Estimated by a model fitted to DFT

compound & theory & remark & work of separation per unit area [J/m2] \\
\hline
hexagonal Ta$_{2}$GaC(0001)/cubic Be$_{2}$C(111) junction & estimated r2SCAN+rVV10 & this method failed a lab check: work of separation & 4.67 \\
trigonal Ta$_{2}$C(10$\bar{1}$0)/cubic TiN(100) junction & estimated r2SCAN+rVV10 & - & 3.36 \\
cubic PtSn$_{2}$(111)/rhombohedral Bi(01$\bar{1}$2) junction & estimated r2SCAN+rVV10 & - & 0.76 \\
cubic ErNiSb(110)/cubic CsAu(110) junction & estimated r2SCAN+rVV10 & - & 1.16 \\
tetragonal ZnGa$_{2}$S$_{4}$(100)/hexagonal LiO(0001) junction & estimated r2SCAN+rVV10 & - & 0.38 \\
Pnma NiSi(001) on P4/nmm BaHBr(001) & estimated r2SCAN+rVV10 & this method failed a lab check: work of separation & 0.38 \\
orthorhombic MoGe$_{2}$(001)/trigonal CaCd$_{2}$Sb$_{2}$(0001) junction & estimated r2SCAN+rVV10 & this method failed a lab check: work of separation & 1.56 \\
cubic DyH$_{2}$(110)/cubic K$_{2}$Se(111) junction & estimated r2SCAN+rVV10 & this method failed a lab check: work of separation & 0.43 \\